compound, symmetry, theory, predicted band gap [eV]
Mg6Ta2Te19, Cm, ML-HSEsol, 0.75
As2Mo3O9S5, "P4_12_12, #92", ML-GW (G₀W₀@r²SCAN), 2.71
Cd2Cr3IrS8, "R-3m, #166", ML-hybrid DFT (HSE06), 2.05
CoMg14NiO16, "Pmmm, #47", ML-hybrid DFT (HSE06), 4.55
Li7Co7O11, I4/mmm, ML-hybrid DFT (HSE06), 2.25
Ca2In2O5, Pnma, ML-QSGW, 4.45
Pd3Se7Sn5Y5, "R-3m, #166", ML-hybrid DFT (HSE06), 0.00
gallium dichloride, "Pnna, #52", ML-hybrid DFT (HSE06), 4.58